# ML estimates

Formula & Functional & Remark & Estimated Tauc optical gap [eV] \\
\hline
Ge$_{39}$As$_{33}$Te$_{22}$S$_6$ glass & ML-r2SCAN with HSE06's shift & a learned potential made the glass; this method failed a lab check & 0.45 \\
amorphous Ni68Mg32 oxynitride with 16% N & ML-r2SCAN with HSE06's shift & a learned potential made the glass; this method failed a lab check & 3.42 \\
SiO$_2$-Al$_2$O$_3$ glass (molar ratio 95.8:4.2) & ML-r2SCAN with HSE06's shift & a learned potential made the glass; this method failed a lab check & 7.60 \\
Si$_{44}$Se$_{33}$Te$_{18}$As$_5$ glass & ML-r2SCAN with HSE06's shift & a learned potential made the glass; this method failed a lab check & 1.67 \\